| Formula | Symmetry | Method | Electron work function [eV] |
|---|---|---|---|
| Y2CuGe3(010) surface | Fmmm | ML-DFT-r2SCAN | 3.35 |
| AgIn6Sn(100) surface | P-1 | ML-DFT-r2SCAN | 4.04 |